Estimated by a model fitted to DFT

According to ML-estimated r²SCAN+rVV10, Pm-3n Nb<sub>3</sub>Te(111) on top of P6<sub>3</sub>/mmc Nb<sub>2</sub>GaC(0001) has an interfacial work of separation of 3.93 J/m².

According to ML-estimated r²SCAN+rVV10, I4/mmm TiAl3(112) on Cmc21 Si2N2O(110) (remark: this method failed a lab check: work of separation) has an interfacial work of separation of 2.17 J/m².